Estimated by a model fitted to DFT

| compound | functional | remark | interfacial work of separation [J m-2] |
|---|---|---|---|
| RhTe(10$\bar{1}$0) (P6$_{3}$/mmc) grown on ZnSnP$_{2}$(110) (I$\bar{4}$2d) | ML-r²SCAN+rVV10 | this method failed a lab check: work of separation | 1.28 |
| LaS(100) (Fm$\bar{3}$m) grown on AuI(001) (P4$_{2}$/ncm) | ML-r²SCAN+rVV10 | this method failed a lab check: work of separation | 0.69 |
| Pm-3m FeNi3(100) on P21/m TiS3(001) | ML-r²SCAN+rVV10 | this method failed a lab check: work of separation | 2.47 |
| Fm-3m Cu(111) on P41212 TeO2(110) | ML-r²SCAN+rVV10 | this method failed a lab check: work of separation | 0.82 |
| MgTiO$_{3}$(10$\bar{1}$4)/Ir(001) interface | ML-r²SCAN+rVV10 | this method failed a lab check: a work of adhesion's change between two substrates | 1.3 |
| FeSn(20$\bar{2}$1) (P6/mmm) grown on Cr$_{3}$C$_{2}$(001) (Pnma) | ML-r²SCAN+rVV10 | - | 3.27 |
| Al3Sc(111) on Ca-ended CaTiO3(010) (orthorhombic perovskite structure) | ML-r²SCAN+rVV10 | this method failed a lab check: a work of adhesion's change between two substrates | 1.12 |
| AuSn(10$\bar{1}$1) (P6$_{3}$/mmc) grown on Sr$_{2}$Nb$_{5}$O$_{9}$(001) (P4/mmm) | ML-r²SCAN+rVV10 | - | 1.25 |
| NdPt$_{2}$(110) (Fd$\bar{3}$m) grown on Ta$_{2}$AlC(0001) (P6$_{3}$/mmc) | ML-r²SCAN+rVV10 | - | 4.37 |
| Nb$_{3}$S$_{4}$(11$\bar{2}$0) (P6$_{3}$/m) grown on Pt$_{2}$Ge$_{3}$(001) (Pnma) | ML-r²SCAN+rVV10 | - | 1.46 |
| WSi$_{2}$(001) (I4/mmm) grown on ScB$_{12}$(100) (Fm$\bar{3}$m) | ML-r²SCAN+rVV10 | - | 3.29 |
| ZrSi$_{2}$(001) (Cmcm) grown on TiRe(111) (Pm$\bar{3}$m) | ML-r²SCAN+rVV10 | - | 4.3 |
| HfSe$_{2}$(0001) (P$\bar{3}$m1) grown on Cu$_{2}$SnS$_{3}$(010) (Cc) | ML-r²SCAN+rVV10 | - | 0.26 |
| CoGe$_{2}$(111) (Cmce) grown on AlN(10$\bar{1}$0) (P6$_{3}$mc) | ML-r²SCAN+rVV10 | this method failed a lab check: work of separation | 1.57 |
| VN(100) (Fm$\bar{3}$m) grown on In(001) (I4/mmm) | ML-r²SCAN+rVV10 | - | 0.86 |
| GeO$_{2}$(10$\bar{1}$0) (P3$_{1}$21) grown on KAgO(101) (I4/mmm) | ML-r²SCAN+rVV10 | - | 1.03 |